Surrogate-model predictions

Calculations on a cubic Nb3Sn(100)/cubic TiIr3(100) stack with estimated r²SCAN+rVV10 yield an interface separation energy of 5.56 J/m2. With estimated r²SCAN+rVV10, we obtain for a bct Pa(110)/cubic ZrMo2(110) stack an interface separation energy of 4.21 J/m2.